These calculated values have been blurred a little, so none is exact.

Question: For CuAl2(110) [I4/mcm] grown on ScF3(100) [Pm-3m] (remark: this method failed a lab check: work of separation), what is the separation work in approximate r2SCAN+rVV10? Answer: about 0.33 J m-2.
Property: separation work; system: P21/c Ag2SiS3(10-1) on P63/mmc Al5C3N(0001); approximate r2SCAN+rVV10 value: 0.33 J m-2.
Here the separation work for P21/c Ba3As14(010) on P-4m2 InGaAs2(112) [zincblende (110)] is given by approximate r2SCAN+rVV10 as 0.6 J m-2.
Estimated separation work for Pnma Sr2Si(010) on R-3m KPrTe2(0001) (approximate r2SCAN+rVV10): 0.2 J m-2.
The value we adopt for the approximate r2SCAN+rVV10 ideal work of separation (W_sep) of Ir(001) on a PtCoO2(01−12) (delafossite structure) substrate is 3.30 J m-2.
With approximate r2SCAN+rVV10, the separation work for CsCl(100) [Pm-3m] grown on InGaSb2(001) [P-4m2] [zincblende (100)] is about 0.12 J m-2.
For TiAl(101) on a PtCoO2(01−12) (delafossite structure) substrate (remark: this method failed its lab check), the ideal work of separation (W_sep) expected from approximate r2SCAN+rVV10 is 3.70 J m-2.
Applied to Fm-3m Xe(110) on I41/amd TiO2(101), approximate r2SCAN+rVV10 gives the separation work as about 0.32 J m-2.
Within approximate r2SCAN+rVV10, the separation work for Nb5N6(0001) [P6_3/mcm] grown on K2Se(111) [Fm-3m] (remark: this method failed a lab check: work of separation) comes to about 1.47 J m-2.
The separation work for LaZn5(10-10) [P6/mmm] grown on Co2Al9(101) [P2_1/c], according to approximate r2SCAN+rVV10, is 3.06 J m-2.
System: Tl(0001) on MgGa2O4(001) (spinel structure) (remark: this method failed a lab check: a work of adhesion's change between two substrates); functional: approximate r2SCAN+rVV10; ideal work of separation (W_sep): 0.6 J m-2.
The approximate r2SCAN+rVV10 value of the ideal work of separation (W_sep) for Os(0001) on a TaN-terminated Ta2N(10−11) (ε-Fe2N structure) substrate is 3.71 J m-2.
